Read every value below as a machine-learned estimate of what the stated method would give, not as a calculation or measurement. Some random noise has been added.

This section concerns an extra Cr atom between lattice sites at the plane of contact between Cu and Si(001) (remark: an idealized interface), whose segregation energy (energy change on moving the dopant from inside the semiconductor to its most stable interface site) in estimated r2SCAN is -1.46 eV.
[estimated r2SCAN] The bulk-to-interface segregation energy for interstitial Al at the buried interface of Pt-covered Si(001) (remark: an idealized interface) is -4.0 eV.
The short answer is that the estimated r2SCAN segregation energy for interstitial B at the junction of CaGe (CrB type) and SiGe(001) (remark: an idealized interface) is about -2.9 eV.
With the estimated r2SCAN functional, the dopant segregation energy (best interface site relative to the semiconductor interior, negative if the interface is preferred) for one W atom in an interstitial position at the plane of contact between MoNi3 and Si(110) (remark: an idealized interface) works out to about -2.49 eV.
Within estimated r2SCAN, the bulk-to-interface transfer energy (dopant energy at the best interface site minus that in the semiconductor) for one Hf atom in an interstitial position at the junction of YNi and Si(001) (remark: an idealized interface) comes to about -3.0 eV.
In the estimated r2SCAN description of an interface between Rh2Ge and Si(001) containing interstitial W (remark: an idealized interface), the segregation energy (dopant energy at the best interface site minus that inside the semiconductor) is -2.15 eV.
Q: What is the estimated r2SCAN segregation energy (negative when the best interface site is more stable than a site inside the semiconductor) for W at an interstitial site at an interface site in the Gd3Si5/Ge(111) stack (remark: an idealized interface)? A: -4.2 eV.
Question: For the Pd_i defect placed at the Cd (hcp)-on-Si(111) interface (remark: an idealized interface), what is the segregation energy per dopant atom in estimated r2SCAN? Answer: about -2.0 eV.
The estimated r2SCAN functional places the interfacial segregation energy for one Na atom in an interstitial position where LaSi meets Ge(001) (remark: an idealized interface) at about -1.7 eV.
